# Neural-network predictions for known or invented materials

* VMoF8 (space group P21/c, no. 14): ML-r2SCAN+U predicted E_gap 1.30 eV
* Zr6PoTe2 (space group P31m, no. 157): ML-r2SCAN, from the Fermi surface directionally averaged Drude plasma energy 1.98 eV
* film of IrGa on AlP (001): ML-r2SCAN interfacial energy γ 0.59 J/m²
* Rb3GdI6 (space group P21/c, no. 14): ML-r2SCAN+rVV10 shear modulus 5.0 GPa
* Cs5HBr4 (space group R3m, no. 160): ML-GW (G₀W₀@r2SCAN) predicted E_gap 5.55 eV
* KTaO3 (space group C2/m), Ba on K's site, in the growth that favours it most: ML-r2SCAN with HSE06 band edges (remark: further charges may be stable) formation energy (EF = Eg/2) -1.34 eV
* β-Ga2O3/β-Al0.25Ga1.75O3 on β-Al0.5In0.25Ga1.25O3(001): an ML model of a dielectric-dependent hybrid+SOC (remark: this method failed a lab check) band offset CBM(β-Al0.25Ga1.75O3) − CBM(β-Ga2O3) 0.18 eV
* amorphous SiO2/HfO2 with a mixed-oxide dipole layer (50% Mg, 50% Lu): ML-r2SCAN (remark: a learned potential made the glass; this method failed a lab check; the HfO2 is largely crystalline) threshold voltage shift -0.283 V